# Properties predicted by machine learning

formula; space group; method; largest spin magnetic moment in an atom-centered sphere [μB]
MnThS4; C2/m; ML-r2SCAN+rVV10; 3.21
V2MnFeRu2Al2; P-4m2; ML-DFT-r2SCAN; 2.89
EuPt2Ir2; I4/mmm; ML-DFT-r2SCAN; 6.65
YGd2IrO8; Cmmm; ML-DFT-r2SCAN; 6.85
SrPbRuO5; C2/c; ML-DFT-r2SCAN; 1.00
YNi4CuSn2; R-3m; ML-DFT-r2SCAN; 0.29
MnCoNiGe2; Pmma; ML-DFT-r2SCAN; 3.20
PdMgFeF6; P42nm; ML-r2SCAN+U; 3.52
SrFeCGe2; I-4m2; ML-DFT-r2SCAN; 2.07
Sc10SnIr4Pd; I4/mcm; ML-DFT-r2SCAN; 0.14
Hf3Sc6AlFe27Co8; R-3m; ML-DFT-r2SCAN; 2.69
BaMn2Ti2O7; Imm2; ML-r2SCAN+U; 4.05
SrRuOF4; Pbcm; ML-DFT-r2SCAN; 0.94
Ba2Ti4Fe3Se3O18; P-1; ML-r2SCAN+U; 3.41
Mn4O7; C2/m; ML-r2SCAN+U; 3.45
Sr4ScFe3O10; P-1; ML-r2SCAN+U; 3.82